Output of a DFT surrogate.

ML-HSE06 with spin-orbit coupling where it matters, averaged at 300 K, over all directions run on BeSb2 (No. 98) finished: HSE06 mean hole effective mass m_h* = 0.217 m₀
ML-r2SCAN+rVV10 run on Ge19H19NO (No. 9) finished: hole mass = 1.84 m₀
ML-r2SCAN+rVV10 run on C15Li13KN2OS2 (No. 2) finished: hole mass = 2.38 m₀
ML-DFT (r2SCAN) run on GaAlF6 (P3) finished: hole mass = 10.4 m₀
ML-r2SCAN+rVV10 run on C13H9N3O (Cc) finished: hole mass = 7.6 m₀
ML-r2SCAN+rVV10 run on GaInTe2 (No. 10) finished: hole mass = 0.41 m₀
ML-r2SCAN+rVV10 run on C12H8Ca2O6 (No. 14) finished: hole mass = 6.8 m₀
ML-DFT (r2SCAN) run on Cs2NaErF6 (Fm-3m) finished: hole mass = 9.9 m₀
ML-DFT (r2SCAN) run on RhLuF7 (No. 4) finished: hole mass = 19.6 m₀
ML-DFT (r2SCAN) run on ScK3F6 (No. 14) finished: hole mass = 35 m₀
ML-r2SCAN+rVV10 run on C9Pb10ClN3O (P-1) finished: hole mass = 0.72 m₀
ML-r2SCAN+rVV10 run on RbLaTeS (No. 14) finished: hole mass = 1.08 m₀
ML-DFT (r2SCAN) run on RaRbAs (No. 194) finished: hole mass = 0.55 m₀
ML-DFT (r2SCAN) run on HgZn4Se5 (No. 8) finished: hole mass = 0.67 m₀
ML-DFT (r2SCAN) run on ZrLa2N2Te2 (No. 139) finished: hole mass = 0.36 m₀
ML-r2SCAN+rVV10 run on Si32H26F10N2O4 (No. 2) finished: hole mass = 2.44 m₀
ML-DFT (r2SCAN) run on AlBaAgF6 (No. 163) finished: hole mass = 19.4 m₀
ML-DFT (r2SCAN) run on TaIn2O5 (No. 13) finished: hole mass = 3.3 m₀
ML-r2SCAN+rVV10 run on Na3Sb3US8 (R-3m) finished: hole mass = 5.7 m₀
ML-r2SCAN+U run on TcBiSbO6 (No. 44) finished: hole mass = 4.2 m₀
ML-r2SCAN+rVV10 run on C12H12CoSe (No. 155) finished: hole mass = 10.8 m₀
ML-DFT (r2SCAN) run on K4BPu3O12 (No. 229) finished: hole mass = 2.44 m₀
ML-DFT (r2SCAN) run on UScAcO6 (No. 163) finished: hole mass = 2.42 m₀
ML-DFT (r2SCAN) run on Al2Ge5As6O27 (No. 147) finished: hole mass = 6.6 m₀